Predictions of a model fitted to DFT.

* amorphous SiO₂/HfO₂ with a mixed-oxide dipole layer (75% P, 25% Ag): ML-DFT-r2SCAN (remark: a learned potential made the glass; this method failed a lab check; the HfO2 is largely crystalline) gate threshold voltage shift -0.787 V